Machine-learning estimates, not calculations

Zn(0001) (P6_3/mmc) covered by Sb(0001) (R-3m)
functional: estimated r2SCAN+rVV10
W_sep: 0.6 J m-2

Ce(001) on Ti-ended Ti2AlN(0001) (211 MAX structure)
functional: estimated r2SCAN+rVV10
remark: this method has passed no lab check, and failed one on pairs that react
W_sep: 2.9 J m-2

PtCoO2(01-12) (R-3m) covered by BaAg2(011) (Imma)
functional: estimated r2SCAN+rVV10
W_sep: 1.6 J m-2

Zr2Si(101) (I4/mcm) covered by WC(11-20) (P-6m2)
functional: estimated r2SCAN+rVV10
W_sep: 3.9 J m-2

BN(0001) (P6_3/mmc) covered by CdSe(110) (F-43m)
functional: estimated r2SCAN+rVV10
W_sep: 0.2 J m-2

MnAl(001) (P4/mmm) covered by HfIr3(111) (Pm-3m)
functional: estimated r2SCAN+rVV10
W_sep: 4.6 J m-2

P63/mmc PtSn(10-10) on Cmcm NiB(010)
functional: estimated r2SCAN+rVV10
W_sep: 1.8 J m-2

MgAl2O4(110) (Fd-3m) covered by PtSb(10-10) (P6_3/mmc)
functional: estimated r2SCAN+rVV10
remark: this method failed a lab check: work of separation
W_sep: 0.9 J m-2

YNiBi(100) (F-43m) covered by Ba2SnO4(001) (I4/mmm)
functional: estimated r2SCAN+rVV10
W_sep: 0.8 J m-2

Al2O3(0001) (R-3c) covered by TiSe2(0001) (P-3m1)
functional: estimated r2SCAN+rVV10
remark: this method failed a lab check: work of separation
W_sep: 0.5 J m-2

P63/mmc Ta2GaC(0001) on P-62m Pd2Si(11-21)
functional: estimated r2SCAN+rVV10
W_sep: 4.3 J m-2

Pt(100) (Fm-3m) covered by PtSn(10-11) (P6_3/mmc)
functional: estimated r2SCAN+rVV10
W_sep: 3.5 J m-2

TmN(100) (Fm-3m) covered by Rh(100) (Fm-3m)
functional: estimated r2SCAN+rVV10
remark: this method failed a lab check: work of separation
W_sep: 2.8 J m-2

Au(001) in contact with WSi-terminated W5Si3-type W5Si3(110)
functional: estimated r2SCAN+rVV10
remark: this method has passed no lab check, and failed one on pairs that react
W_sep: 3.4 J m-2

Fe(110) in contact with ruthenium diboride-type OsB2(110)
functional: estimated r2SCAN+rVV10
remark: this method has passed no lab check, and failed one on pairs that react
W_sep: 4.5 J m-2

GdNbO4(010) (C2/c) covered by YAlO3(100) (Pnma)
functional: estimated r2SCAN+rVV10
W_sep: 1.3 J m-2

Al(100) (Fm-3m) covered by Nb5Si3(100) (I4/mcm)
functional: estimated r2SCAN+rVV10
W_sep: 3.6 J m-2

AgScSe2(10-12) (P-3m1) covered by ThNi2(10-10) (P6/mmm)
functional: estimated r2SCAN+rVV10
remark: this method failed a lab check: work of separation
W_sep: 2 J m-2

Pd5B2(100) (C2/c) covered by Nb4AlC3(0001) (P6_3/mmc)
functional: estimated r2SCAN+rVV10
W_sep: 4 J m-2

Tl(0001) in contact with TiAl-terminated antiperovskite-type Ti3AlN(001)
functional: estimated r2SCAN+rVV10
remark: this method has passed no lab check, and failed one on pairs that react
W_sep: 1.6 J m-2

SrTl(111) (Pm-3m) covered by Cr2AlC(0001) (P6_3/mmc)
functional: estimated r2SCAN+rVV10
W_sep: 2.4 J m-2

MoP(10-11) (P-6m2) covered by Cu3Au(110) (Pm-3m)
functional: estimated r2SCAN+rVV10
W_sep: 3 J m-2

Bi2MgO6(101) (P4_2/mnm) covered by Au(100) (Fm-3m)
functional: estimated r2SCAN+rVV10
remark: this method failed a lab check: work of separation
W_sep: 1.5 J m-2

ZrGe2(010) (Cmcm) covered by Ta(110) (Im-3m)
functional: estimated r2SCAN+rVV10
W_sep: 4.8 J m-2

Si(100) (Fd-3m) covered by YGe3(010) (Cmcm)
functional: estimated r2SCAN+rVV10
remark: this method failed a lab check: work of separation
W_sep: 3.2 J m-2

Fm-3m Co(110) on I4/mmm Li2CN2(100)
functional: estimated r2SCAN+rVV10
remark: this method failed a lab check: work of separation
W_sep: 1 J m-2

Mg2V2O7(001) (P-1) covered by NiB(110) (Cmcm)
functional: estimated r2SCAN+rVV10
remark: this method failed a lab check: work of separation
W_sep: 1.2 J m-2

Im-3m Ir3Ge7(110) on Fm-3m Mg2Ge(110)
functional: estimated r2SCAN+rVV10
remark: this method failed a lab check: work of separation
W_sep: 1.9 J m-2

HfSe2(0001) (P-3m1) covered by CaMg2Bi2(0001) (P-3m1)
functional: estimated r2SCAN+rVV10
W_sep: 0.4 J m-2

Mg(0001) (P6_3/mmc) covered by V(100) (Im-3m)
functional: estimated r2SCAN+rVV10
W_sep: 2.3 J m-2

MoO2(100) (P4_2/mnm) covered by Ni5Ge3(110) (C2)
functional: estimated r2SCAN+rVV10
W_sep: 1.1 J m-2

Th2N2Te(101) (I4/mmm) covered by BaTe3(100) (P-42_1m)
functional: estimated r2SCAN+rVV10
W_sep: 0.5 J m-2